Predictions of a model fitted to DFT for possibly hypothetical materials (not simulated directly)

ML-DFT-LDA gives Th₂OsSn (P2₁/m) a bulk elastic modulus of 104 GPa.
ML-r2SCAN meta-GGA gives Ba3Ca2P5F5 (P-3c1) a bulk elastic modulus of 58 GPa.
ML-r²SCAN+rVV10 predicts that BaZr₃TiN₄ (Pmc2₁) has a bulk elastic modulus of 147 GPa.
ML-r2SCAN meta-GGA predicts that Zr₄Sc₈Al₃Ga₃Mo₃N₃ (P3m1) has a bulk elastic modulus of 126 GPa.